Estimates from a network trained on simulations for materials that may not exist (not simulated directly)

At the ML-r2SCAN level, Ca$_7$Ir$_2$Au$_2$ (Imm2, orthorhombic) shows a plasma frequency of 2.38 eV. According to ML-HSE06 + spin-orbit coupling, a Si/Si$_{0.28125}$Ge$_{0.59375}$Sn$_{0.125}$ heterostructure, coherently strained to (001)-oriented GaAs (remark: this method failed a lab check) has an electron barrier from the first layer into the second of 0.67 eV. According to ML-r2SCAN+rVV10, monolayer Bi2Te3 on Ti(11-20) has a unrelaxed work of separation of 4.75 J/m². At the ML-r2SCAN level, ScZr2Ni2 (C2/m) shows a plasma frequency of 2.67 eV. According to ML-rev-vdW-DF2, BiCuSe (Pmn2$_1$, orthorhombic) has an energy of formation of -0.09 eV per atom. According to ML-r2SCAN, CoScB glass (atomic ratio Co:Sc:B = 78:6:16) (remark: a learned potential made the glass) has a density of 7.91 g/cm³. At the ML-HSE06 + spin-orbit coupling level, a MgSe/Zn$_{0.25}$Mg$_{0.75}$Te heterostructure, coherently strained to (001)-oriented CdTe (remark: this method failed a lab check) shows a hole barrier from the first layer into the second of -0.83 eV. At the ML-r2SCAN level, Co$_2$NiPd (P4/nmm, tetragonal) shows a plasma frequency of 6.34 eV. According to ML-r2SCAN, ScB12 on AlP(001) has an interface energy of 1.58 J/m². According to ML-r2SCAN, B in Al at 500 K has a free energy of segregation to grain boundaries of -0.84 eV. At the ML-r2SCAN level, AsSbTeSe glass (atomic ratio As:Sb:Te:Se = 28:16:30:26) (remark: a learned potential made the glass) shows a static dielectric constant of 24.6. According to ML-r2SCAN, ordered CuInSe$_{0.5}$S$_{1.5}$ (C2, monoclinic) has a mean electron mass of 0.092 electron masses.